Learned estimates of DFT results for real and hypothetical materials (not simulated directly)

We ran ML-r2SCAN meta-GGA on Y11RhF36 [P1, No. 1] and found that its electron effective mass is 27.0 m_0.

When Ca6V3MoW2O18 [P21/c] is calculated with ML-r2SCAN+U, the electron effective mass is 2.29 m_0.

We ran ML-r2SCAN+U on Mg9V11Ni2O28 [P21/m, No. 11] and found that its electron effective mass is 11.7 m_0.

We ran ML-r2SCAN+rVV10 on Mg2ZnTe3 [C2/m, No. 12] and found that its electron effective mass is 0.32 m_0.

We ran ML-HSE06 with spin-orbit coupling where it matters, over all directions on K2LiBS3 [C2, No. 5] (carriers: electrons) and found that its electron effective mass is 1.69 m_0.

When Ba2CrMoO6 [P21/c, No. 14] is calculated with ML-r2SCAN+U, the electron effective mass is 1.51 m_0.

We ran ML-r2SCAN+rVV10 on Fr2CeBr2Cl4 [Cm, No. 8] and found that its electron effective mass is 48 m_0.

When Zr3Rh4Bi2Sb2 [I-42m, No. 121] is calculated with ML-r2SCAN meta-GGA, the electron effective mass is 0.64 m_0.

When CsK3Mg2Ge3Bi2O13 [P-1, No. 2] is calculated with ML-r2SCAN meta-GGA, the electron effective mass is 1.36 m_0.

When B3AsN2O9 [P-3m1, No. 164] is calculated with ML-r2SCAN+rVV10, the electron effective mass is 2.05 m_0.

We ran ML-r2SCAN meta-GGA on BiOCl [P21/c] and found that its electron effective mass is 0.60 m_0.

When In3Ga2B3S12 [Pmmn, No. 59] is calculated with ML-r2SCAN meta-GGA, the electron effective mass is 0.49 m_0.

We ran ML-r2SCAN meta-GGA on MgPTe3 [R-3, No. 148] and found that its electron effective mass is 0.59 m_0.

When Sr2TePdO6 [R-3, No. 148] is calculated with ML-r2SCAN+U, the electron effective mass is 2.57 m_0.

When LiAlInAgSe4 [P-3m1, No. 164] is calculated with ML-r2SCAN+rVV10, the electron effective mass is 0.198 m_0.

When Zr3ICl7 [P3m1, No. 156] is calculated with ML-r2SCAN+rVV10, the electron effective mass is 4.1 m_0.

We ran ML-r2SCAN meta-GGA on NdTaO4 [I222, No. 23] and found that its electron effective mass is 1.61 m_0.

We ran ML-r2SCAN+rVV10 on C16H13NO2S [Cc, No. 9] and found that its electron effective mass is 6.9 m_0.

When SrLaMnAlO6 [P63/mmc, No. 194] is calculated with ML-r2SCAN+rVV10, the electron effective mass is 1.75 m_0.

We ran ML-r2SCAN+U on SrCo(PO4)2 [P-1, No. 2] and found that its electron effective mass is 10.0 m_0.

When RbLi2BAs4H16N2 [C2/c, No. 15] is calculated with ML-r2SCAN+rVV10, the electron effective mass is 0.67 m_0.

When Pr2Mg15Ge2S7O9 [P21, No. 4] is calculated with ML-r2SCAN meta-GGA, the electron effective mass is 0.83 m_0.

When Sn2TeS [Pmc21, No. 26] is calculated with ML-r2SCAN+rVV10, the electron effective mass is 0.259 m_0.

We ran ML-r2SCAN meta-GGA on Cs2K3Rb4In3H18 [C2/c] and found that its electron effective mass is 0.70 m_0.